ML estimates for possibly hypothetical materials (not simulated directly):

[ML-r2SCAN with HSE06 band edges] anhydrous zinc sulfate (No. 63), point defect Cl_O (remark: further charges may be stable): (+/0) CTL above the VBM = 3.48 eV
[ML-r2SCAN with HSE06 band edges] Al2SiO5 (No. 63), point defect O_i (remark: further charges may be stable): (+/0) CTL above the VBM = 1.36 eV